Estimated by a model fitted to DFT

When an I4/mmm TiGa3(001)/P6/mmm TiB2(0001) junction is calculated with ML-predicted r2SCAN+rVV10, the work of separation is 4.83 J m-2.
When Cu3Au(111) bonded to IrSi(011) is calculated with ML-predicted r2SCAN+rVV10 (remark: this method has passed no lab check, and failed one on pairs that react), the work of separation is 2.89 J m-2.
When Ce(111) bonded to OsO2(101) is calculated with ML-predicted r2SCAN+rVV10 (remark: this method has passed no lab check, and failed one on pairs that react), the work of separation is 4.9 J m-2.
We ran ML-predicted r2SCAN+rVV10 on a Fm-3m La(110)/Fddd TiSi2(010) junction and found that its work of separation is 2.8 J m-2.
When a Fm-3m Cu(111)/Cmc21 Ag2GeS3(010) junction is calculated with ML-predicted r2SCAN+rVV10 (remark: this method failed a lab check: work of separation), the work of separation is 1.47 J m-2.
We ran ML-predicted r2SCAN+rVV10 on Fm-3m Al(100) on P6/mmm VB2(10-12) and found that its work of separation is 3.21 J m-2.
We ran ML-predicted r2SCAN+rVV10 on a P21/c MoO2(100)/Pnma PtGe(001) junction and found that its work of separation is 1.14 J m-2.
We ran ML-predicted r2SCAN+rVV10 on an Im-3m Na(110)/Pm-3n V3Si(100) junction and found that its work of separation is 1.41 J m-2.
We ran ML-predicted r2SCAN+rVV10 on P-3m1 ZrS2(0001) on Fd-3m Si(100) and found that its work of separation is 0.84 J m-2.
When a P4/mmm PdHg(110)/Fm-3m Ca(100) junction is calculated with ML-predicted r2SCAN+rVV10, the work of separation is 1.91 J m-2.
When Pbcn V2C(010) on P21/m TaSe3(001) is calculated with ML-predicted r2SCAN+rVV10, the work of separation is 2.19 J m-2.
When Pm-3m Cu3Au(111) on Fm-3m NaI(110) is calculated with ML-predicted r2SCAN+rVV10 (remark: this method failed a lab check: work of separation), the work of separation is 0.56 J m-2.
We ran ML-predicted r2SCAN+rVV10 on a C2/c Pd5B2(201)/Fm-3m NbC(100) junction and found that its work of separation is 2.23 J m-2.
We ran ML-predicted r2SCAN+rVV10 on a Fm-3m Ir(110)/I-4 ZnGa2Se4(100) junction (remark: this method failed a lab check: work of separation) and found that its work of separation is 2.07 J m-2.
When an I-4 Zr3Te(100)/P4/nmm BiOCl(001) junction is calculated with ML-predicted r2SCAN+rVV10 (remark: this method failed a lab check: work of separation), the work of separation is 0.96 J m-2.
We ran ML-predicted r2SCAN+rVV10 on Al3Sc(111) on TiO2(110) (rutile structure) (remark: this method failed a lab check: a work of adhesion's change between two substrates) and found that its work of separation is 1.83 J m-2.